A fitted model's guesses for known or invented materials

## P6_3/mmc Hf (10-11)/R-3m Sr2NBr (10-14) interface
ML-r2SCAN+rVV10 with HSE06 band edges results
remark: this method failed a lab check
φBp: 2.43 eV

## Pm-3n Nb3Au (111)/Fm-3m Na2O (111) interface
ML-r2SCAN+rVV10 with HSE06 band edges results
remark: this method failed a lab check
φBp: 3.14 eV

## P63/mmc Ti(0001) on P61 In2Se3(10-10)
ML-r2SCAN+rVV10 with HSE06 band edges results
remark: this method failed a lab check
φBp: 1.39 eV

## Fm-3m TiN (100)/P-4m2 AlInAs2 (001) [zincblende (100)] interface
ML-r2SCAN+rVV10 with HSE06 band edges results
remark: this method failed a lab check
φBp: 0.87 eV

## Fm-3m Pt(111) on F-43m BeTe(110)
ML-r2SCAN+rVV10 with HSE06 band edges results
remark: this method failed a lab check
φBp: 0.93 eV

## P-42_1c Pd4Se (001)/Fm-3m LaP (100) interface
ML-r2SCAN+rVV10 with HSE06 band edges results
remark: this method failed a lab check
φBp: 0.34 eV

## P4_2/mnm Ti2N (110)/Fm-3m HgF2 (111) interface
ML-r2SCAN+rVV10 with HSE06 band edges results
remark: this method failed a lab check
φBp: 2.78 eV

## Fm-3m Au (110)/Pnma LaInO3 (100) interface
ML-r2SCAN+rVV10 with HSE06 band edges results
remark: this method failed a lab check
φBp: 2.30 eV

## Fm-3m PaAs(100) on Pnma GdScO3(100)
ML-r2SCAN+rVV10 with HSE06 band edges results
remark: this method failed a lab check; 4f levels left out
φBp: 4.35 eV

## Pm-3m ScPd3 (100)/Cmc2_1 Si2N2O (110) interface
ML-r2SCAN+rVV10 with HSE06 band edges results
remark: this method failed a lab check
φBp: 2.86 eV

## I4_1/amd YSi2 (001)/R-3 CaPdF6 (01-12) interface
ML-r2SCAN+rVV10 with HSE06 band edges results
remark: this method failed a lab check
φBp: 3.42 eV

## Pm-3m MgPd (111)/P4mm BaTiO3 (110) interface
ML-r2SCAN+rVV10 with HSE06 band edges results
remark: this method failed a lab check
φBp: 3.24 eV

## I4/mmm VNi3 (101)/I-42d CaGeN2 (101) interface
ML-r2SCAN+rVV10 with HSE06 band edges results
remark: this method failed a lab check
φBp: 2.36 eV

## Pnnm NiSb2 (010)/I4_1/a BaWO4 (001) interface, coincidence cell 4
ML-r2SCAN+rVV10 with HSE06 band edges results
remark: this method failed a lab check
φBp: 3.76 eV

## Fm-3m LaSb (100)/Pm-3m SrZrO3 (100) interface
ML-r2SCAN+rVV10 with HSE06 band edges results
remark: this method failed a lab check
φBp: 3.77 eV

## P6_3/mmc Ho (0001)/R-3c Al2O3 (01-12) interface
ML-r2SCAN+rVV10 with HSE06 band edges results
remark: this method failed a lab check; 4f levels left out
φBp: 5.26 eV

## P4/nmm InBi (102)/F-43m SiGe (110) interface
ML-r2SCAN+rVV10 with HSE06 band edges results
remark: this method failed a lab check
φBp: 0.17 eV

## P6_3/mmc Ru (0001)/P6_3cm GdInO3 (10-10) interface
ML-r2SCAN+rVV10 with HSE06 band edges results
remark: this method failed a lab check; 4f levels left out
φBp: 2.84 eV

## Pmmn Cu3Al (100)/Ibam Ba2ZnBi2 (010) interface
ML-r2SCAN+rVV10 with HSE06 band edges results
remark: this method failed a lab check
φBp: -0.10 eV

## P-6m2 ZrTe (10-11)/R-3m Ge4As2Te7 (0001) interface
ML-r2SCAN+rVV10 with HSE06 band edges results
remark: this method failed a lab check
φBp: 0.11 eV

## P6_3/mmc Zr2InN (0001)/P-4m2 InAlSb2 (112) [zincblende (110)] interface, coincidence cell 3
ML-r2SCAN+rVV10 with HSE06 band edges results
remark: this method failed a lab check
φBp: 0.54 eV

## P6_3/mmc La (0001)/R-3m NaYS2 (0001) interface
ML-r2SCAN+rVV10 with HSE06 band edges results
remark: this method failed a lab check
φBp: 3.00 eV

## Fm-3m Pb(110) on P-43m Cu3TaS4(110), fit 2
ML-r2SCAN+rVV10 with HSE06 band edges results
remark: this method failed a lab check
φBp: 1.51 eV

## Fm-3m LaH2 (111)/Fm-3m BaSe (100) interface
ML-r2SCAN+rVV10 with HSE06 band edges results
remark: this method failed a lab check
φBp: 2.52 eV